These calculated values have been blurred a little, so none is exact

approximate HSE06 gives the nearest-neighbour configuration of one Ge atom in place of a host Si atom and Mg at a site normally held by Si in 4H-SiC (P63mc) a binding energy for Ge_Si(0) + Mg_Si(+1) → Ge_Si–Mg_Si(+1) of 0.32 eV.
approximate HSE06 gives the C_O-F_O complex in polar orthorhombic HfO2 a pair binding energy (C_O(-2) + F_O(+1) → C_O–F_O(-1)) of 0.25 eV.